| Crystal | Symmetry | System | Theory | Remark | Result |
|---|---|---|---|---|---|
| BeZnSi2P4 | I-42m | - | ML-HSE06 | - | optical dielectric constant 8.7 |
| GeSiS$_{4}$ | I$\bar{4}$ | substitutional Sb impurity at the Ge site (Sb$_{Ge}$) | ML-r2SCAN with HSE06 band edges | further charges may be stable | ε(+1/0) − E$_{v}$ 1.87 eV |